ML-r2SCAN meta-GGA predicts that LaO$_6$RhTe (No. 163) has an α$_{el}$ of 16 Å³ per formula unit.
ML-r2SCAN+U and HSE06 gives F$_6$InScV (No. 149) an α$_{el}$ of 12 Å³ per formula unit.
ML-r2SCAN meta-GGA gives Ga$_4$O$_7$Sr (No. 31) an α$_{el}$ of 17 Å³ per formula unit.
ML-HSE06 hybrid DFT predicts that CrF$_2$ (No. 14) has an α$_{el}$ of 3.0 Å³ per formula unit.
ML-r2SCAN meta-GGA gives BiCl$_4$Cr (No. 112) an α$_{el}$ of 21 Å³ per formula unit.
ML-r2SCAN and r2SCAN+rVV10 predicts that B$_2$Te$_3$ (No. 166) has an α$_{el}$ of 19 Å³ per formula unit.
ML-r2SCAN meta-GGA gives monoclinic CsLiO$_4$S an α$_{el}$ of 9 Å³ per formula unit.
ML-r2SCAN+rVV10 and HSE06 predicts that C$_4$H$_8$Br$_2$CoO$_2$ (No. 15) has an α$_{el}$ of 17 Å³ per formula unit.
ML-r2SCAN and r2SCAN+rVV10 gives AgAs$_2$RbSe$_6$ (No. 5) an α$_{el}$ of 45 Å³ per formula unit.
ML-HSE06 hybrid DFT predicts that BiLiO$_2$ (No. 15) has an α$_{el}$ of 7 Å³ per formula unit.
ML-HSE06 hybrid DFT gives grossite Al$_4$CaO$_7$ an α$_{el}$ of 12 Å³ per formula unit.
ML-r2SCAN and r2SCAN+rVV10 gives Ag$_4$BaSe$_4$SrTe$_4$Ti$_2$ (No. 2) an α$_{el}$ of 70 Å³ per formula unit.
ML-HSE06 hybrid DFT predicts that Ba$_6$Gd$_2$O$_{18}$W$_3$ (No. 166) has an α$_{el}$ of 53 Å³ per formula unit.
ML-HSE06 hybrid DFT predicts that Ce$_2$Cl$_2$F$_{12}$Na$_2$Rb$_4$Ti (No. 2) has an α$_{el}$ of 30 Å³ per formula unit.
ML-r2SCAN+U and HSE06 predicts that F$_9$MoSn$_3$ (No. 15) has an α$_{el}$ of 21 Å³ per formula unit.
ML-r2SCAN and r2SCAN+rVV10 gives BaPuS3 (Pnma) an α$_{el}$ of 22 Å³ per formula unit.
ML-r2SCAN+U and HSE06 predicts that MgNi$_3$O$_4$ (No. 123) has an α$_{el}$ of 9 Å³ per formula unit.
ML-HSE06 hybrid DFT gives Bi3ScS6 (P21/m) an α$_{el}$ of 45 Å³ per formula unit.
ML-HSE06 hybrid DFT predicts that AgCdSiF6 (C2/c) has an α$_{el}$ of 10 Å³ per formula unit.
ML-r2SCAN meta-GGA predicts that La3Ga5HfO14 (P321) has an α$_{el}$ of 36 Å³ per formula unit.
ML-r2SCAN meta-GGA gives InO$_6$RbSe$_2$ (No. 186) an α$_{el}$ of 17 Å³ per formula unit.
ML-HSE06 hybrid DFT predicts that Sn2Si5O12 (R3) has an α$_{el}$ of 25 Å³ per formula unit.
ML-r2SCAN and HSE06 gives Mo$_2$O$_{23}$Ra$_{10}$Ru$_4$ (No. 11) an α$_{el}$ of 82 Å³ per formula unit.
ML-r2SCAN meta-GGA predicts that BeCdS$_2$ (No. 33) has an α$_{el}$ of 11 Å³ per formula unit.